Estimates, from a fitted model

Columns: ML-estimated static dielectric constant; ML-estimated mean atomic volume [Å³]
LaCu₂SbO₆ | 15 12.14
PbSn2Te4 | 110 32.4
C₃Cl₂O₈ | 4.0 14.98
Na₃GeN₃O₈ | 6.5 12.90
CrCl₂O₆ | 5.6 16.28
Cd4RhSbO8 | 15 12.52
Ba₂NiSi₂O₇ | 9 14.64
Pr₂MnCaO₆ | 21 12.69